Estimates from a network trained on simulations (not first-principles results):

We ran ML-r2SCAN, quasi-harmonic to first order on Cs2SrF4 in Pbam, No. 55 and found that its average linear CTE at room temperature (r2SCAN) is 25.9 ppm/°C.